Estimates, from a fitted model

Columns: ML-estimated energy gap [eV]; ML-estimated highest phonon frequency [cm^-1]; ML-estimated Debye temperature Θ_D [K]; ML-estimated bulk modulus [gigapascals]
O9Sr3Ta2Zn = 4.47 843 360 150
F3Nd3O6S = 6.05 1093 370 111
In5AgSe0.8S7.2 = 1.70 349 220 53
AgIn2LuSe6 (P-31c, no. 163) = 1.39 232 180 43.3
Sc0.95Y0.05H3N4 = 3.69 3522 410 27.2
CrCsS2 = 1.65 372 250 44.1
Tl2In2SeS2.94O0.06 = 2.26 346 160 30.8
CuBr0.7I0.3 = 2.88 157 170 38.3